Rough figures, taken from calculations and perturbed at random

Crystal & Space group & System & Theory & Fixed-charge binding energy (q = +1) [eV] \\
\hline
wurtzite AlN & P63mc & substitutional Zn on the Al sublattice beside S substituting for N & approximate HSE06 & 0.44 \\